Estimated by a model fitted to DFT

Compound  Space group  Case  Method  Result
sapphire (aluminum(III) oxide)  -  Zn substitutional on Al complexed with a Sn substitutional on Al (Zn_{Al}–Sn_{Al})  surrogate HSE06 hybrid DFT  complex binding energy for (Sn_{Al}-Zn_{Al})^{+2} from Sn_{Al}^{+1} + Zn_{Al}^{+1} (positive if bound) -0.3 eV
aluminium nitride (AlN)  -  N self-interstitial complexed with a Zn substitutional on Al (N_{i}–Zn_{Al})  estimated HSE06 hybrid DFT  complex binding energy for (Zn_{Al}-N_{i})^{-4} from Zn_{Al}^{-1} + N_{i}^{-3} (positive if bound) -1.28 eV
sinoite (disilicon dinitride oxide)  -  Cr interstitial complexed with a Cl interstitial (Cr_{i}–Cl_{i})  ML-estimated HSE06 hybrid DFT  complex binding energy for (Cl_{i}-Cr_{i})^{+1} from Cl_{i}^{0} + Cr_{i}^{+1} (positive if bound) 1.43 eV
gallium mononitride (GaN)  -  Zr substitutional on Ga complexed with a Zr substitutional on Ga (Zr_{Ga}–Zr_{Ga})  ML-predicted HSE06 hybrid DFT  complex binding energy for (Zr_{Ga}-Zr_{Ga})^{+1} from Zr_{Ga}^{+1} + Zr_{Ga}^{+1} + e⁻ (positive if bound) -0.11 eV
indium gallium zinc oxide (InGaZnO4)  P2/m, monoclinic  Ga vacancy complexed with a B substitutional on In (V_{Ga}–B_{In}), alloy in an ordered configuration  ML-HSE06 hybrid DFT  complex binding energy for (B_{In}-V_{Ga})^{+1} from B_{In}^{+1} + V_{Ga}^{0} (positive if bound) 0.81 eV
o-hafnium(IV) oxide  Pca2_1, orthorhombic  S substitutional on O complexed with an Ag substitutional on Hf (S_{O}–Ag_{Hf})  ML-HSE06 hybrid DFT  complex binding energy for (Ag_{Hf}-S_{O})^{-3} from Ag_{Hf}^{-3} + S_{O}^{0} (positive if bound) 0.94 eV
α-quartz silicon(IV) oxide  P3_221, trigonal  S substitutional on O complexed with a Ca substitutional on Si (S_{O}–Ca_{Si})  ML-estimated HSE06 hybrid DFT  complex binding energy for neutral defects (positive if bound) 3.74 eV
monoclinic zirconium(IV) oxide  P2_1/c, monoclinic  In substitutional on Zr complexed with a Ga substitutional on Zr (In_{Zr}–Ga_{Zr})  surrogate HSE06 hybrid DFT  complex binding energy for (Ga_{Zr}-In_{Zr})^{+1} from Ga_{Zr}^{+1} + In_{Zr}^{0} (positive if bound) 1.3 eV
magnesium monoxide (MgO)  -  Mg self-interstitial complexed with a Mn substitutional on Mg (Mg_{i}–Mn_{Mg})  estimated HSE06 hybrid DFT  complex binding energy for (Mn_{Mg}-Mg_{i})^{+3} from Mn_{Mg}^{+1} + Mg_{i}^{+2} (positive if bound) -0.52 eV
elemental silicon (Si)  -  substitutional Au complexed with substitutional Ag (Au_{Si}–Ag_{Si})  ML-predicted HSE06 hybrid DFT  complex binding energy for Fermi energy at the valence band edge (positive if bound) 1.47 eV
3C-carborundum  -  Cl substitutional on C complexed with a C-on-Si antisite (Cl_{C}–C_{Si})  ML-estimated HSE06 hybrid DFT  complex binding energy for Fermi energy at the conduction band edge (positive if bound) 2.43 eV
quartz-type germanium(IV) oxide  -  H interstitial complexed with a Zr substitutional on Ge (H_{i}–Zr_{Ge})  ML-predicted HSE06 hybrid DFT  complex binding energy for (Zr_{Ge}-H_{i})^{+1} from Zr_{Ge}^{0} + H_{i}^{+1} (positive if bound) 0.26 eV
zinc-blende ZnS  F-43m  B on Zn's site next to interstitial H  ML-HSE06 hybrid DFT  complex binding energy for (B_{Zn}-H_{i})^{+2} from B_{Zn}^{+1} + H_{i}^{+1} (positive if bound) 0.17 eV
2H-WS2  P63/mmc  Ta on W's site next to interstitial Fe  ML-estimated HSE06 hybrid DFT  complex binding energy for (Ta_{W}-Fe_{i})^{+1} from Ta_{W}^{-1} + Fe_{i}^{+2} (positive if bound) 1.14 eV
β-gallium sesquioxide  C2/m, monoclinic  Mo substitutional on Ga complexed with a Br substitutional on O (Mo_{Ga}–Br_{O})  ML-estimated HSE06 hybrid DFT  complex binding energy for neutral defects (positive if bound) 0.06 eV
bixbyite In2O3  Ia-3  Nb on In's site next to interstitial Cu  surrogate HSE06 hybrid DFT  complex binding energy for (Nb_{In}-Cu_{i})^{+4} from Nb_{In}^{+2} + Cu_{i}^{+2} (positive if bound) -1.28 eV